- AuZrTe<sub>2</sub> (gold zirconium telluride) in No. 38: ML-r2SCAN+rVV10 incompressibility 75 GPa
- K<sub>6</sub>ZrP<sub>2</sub>Pb<sub>5</sub>O<sub>15</sub> in No. 146: ML-r²SCAN enthalpy of formation -2.07 eV per atom
- Pu<sub>2</sub>Ag<sub>3</sub>Al<sub>4</sub>Ge (plutonium silver aluminum germanide) in No. 115: ML-r²SCAN ω<sub>p</sub> 2.68 eV
- Ti<sub>3</sub>MgLa<sub>2</sub>Sr<sub>2</sub>O<sub>12</sub> in No. 1: ML-r²SCAN estimated bandgap 2.64 eV
- Ca<sub>8</sub>Gd<sub>15</sub>AuO<sub>32</sub> (calcium gadolinium gold oxide) in No. 12: ML-r2SCAN+rVV10 enthalpy of formation -3.40 eV per atom
- W<sub>6</sub>Ni<sub>2</sub>TlSc<sub>3</sub>O<sub>24</sub> (010) in No. 4: ML-r²SCAN ionization potential (IP) 5.06 eV
- SmBiS<sub>3</sub> (samarium bismuth sulfide) in No. 62: ML-r2SCAN+rVV10 enthalpy of formation -1.44 eV per atom
- Sn<sub>2</sub>K<sub>6</sub>GeO<sub>9</sub> (001) in No. 62: ML-r²SCAN ionization potential (IP) 4.22 eV
- Ni2HfO4 in P41: ML-HSE electronic dielectric constant 4.39
- Nb(110)–LaGaO<sub>3</sub>(010) interface: ML-r2SCAN+rVV10 (remark: this method failed a lab check) ideal work of separation 3.21 J/m²
- Hg (mercury) in No. 166, (11-20) slab: ML-r2SCAN+rVV10 E<sub>vac</sub> − E<sub>F</sub> 4.36 eV
- Ba<sub>2</sub>CaB<sub>2</sub>O<sub>6</sub> in No. 12, point defect Al<sub>B</sub>: ML-HSE (remark: further charges may be stable) trap level E<sub>t</sub> − E<sub>v</sub> (+1/0) 0.73 eV
- Tm<sub>7</sub>PdS<sub>5</sub> (thulium palladium sulfide) in No. 63: ML-HSE (remark: 4f levels left out) estimated bandgap 0.00 eV
- GeC in R3m, interstitial F: an ML model of the study of a defect (r2SCAN, against HSE06's band edges) (remark: further charges may be stable) formation energy of the defect with the Fermi level at mid-gap, under growth conditions that favour it 4.36 eV
- Ba6Ir2Ag in P-31m: ML-r²SCAN incompressibility 16.7 GPa
- chalcopyrite lithium aluminum telluride, point defect Cu<sub>Li</sub>: ML-HSE (remark: further charges may be stable) trap level E<sub>t</sub> − E<sub>v</sub> (0/−1) 2.64 eV
- amorphous Ta65Si25Sr10 oxide: ML-r2SCAN with HSE06's shift (remark: a learned potential made the glass; this method failed a lab check) estimated Tauc gap 4.87 eV
- Nb<sub>3</sub>Te<sub>4</sub>S<sub>2</sub> in No. 12: ML-r2SCAN+rVV10, quasi-harmonic to first order mean linear thermal expansion coefficient at 300 K from r2SCAN 16.9 10⁻⁶/K
- Co in hcp Co at 600 K: ML-r²SCAN ΔG<sub>seg</sub> (bulk → GB) -0.10 eV
- BiICl in No. 160: ML-HSE estimated bandgap 1.48 eV
- NbVNi2 in P4/mmm: ML-r²SCAN estimated bandgap 0.00 eV
- AuAl<sub>2</sub>(111)/α-In<sub>2</sub>Se<sub>3</sub> monolayer (octahedral In down): ML-r2SCAN+rVV10 work per unit area to rigidly separate the interface 1.39 J/m²
- monolayer WSi2N4 on Cu(100): ML-r2SCAN+rVV10 with HSE06 band edges (remark: this method failed a lab check) Schottky barrier Φ<sub>n</sub> 0.69 eV
- TiN(001) on W2B(101) (CuAl2 structure): ML-r2SCAN+rVV10 (remark: this method failed a lab check) ideal work of separation 2.97 J/m²
- Al<sub>16</sub>Si<sub>3</sub>B<sub>6</sub>O<sub>38</sub> in No. 2: ML-r²SCAN estimated bandgap 4.44 eV
- Li<sub>2</sub>U<sub>3</sub>O<sub>15</sub>P<sub>2</sub> in No. 141: ML-r²SCAN estimated bandgap 2.59 eV
- MnAl(101) [P4/mmm]/Ba<sub>2</sub>SnO<sub>4</sub>(001) [I4/mmm] interface: ML-r2SCAN+rVV10 with HSE06 band edges (remark: this method failed a lab check) Schottky barrier Φ<sub>n</sub> 0.92 eV
- Hf<sub>7</sub>O (hafnium oxide) in No. 194: ML-r²SCAN modulus of rigidity 70 GPa
- Cu<sub>3</sub>ScTe<sub>3</sub> (copper scandium telluride) in No. 148, point defect Te<sub>i</sub>, growth conditions giving the lowest defect formation energy: ML-r2SCAN+rVV10 with HSE06 band edges (remark: further charges may be stable) E<sub>form</sub> (E<sub>F</sub> at midgap) 2.46 eV
- ordered In<sub>0.5</sub>Al<sub>0.5</sub>P in No. 115, point defect Mg<sub>Al</sub>: an ML model of the study of a defect (r2SCAN, against HSE06's band edges) (remark: further charges may be stable) formation energy of the defect with the Fermi level at mid-gap, under growth conditions that favour it 0.27 eV
- amorphous Si54Y39B7 oxynitride with 65% N: ML-r2SCAN+rVV10 (remark: a learned potential made the glass) tensile modulus 139 GPa
- monolayer WS2 on RuAl(110): ML-r2SCAN+rVV10 with HSE06 band edges (remark: this method failed a lab check) Schottky barrier Φ<sub>n</sub> 0.84 eV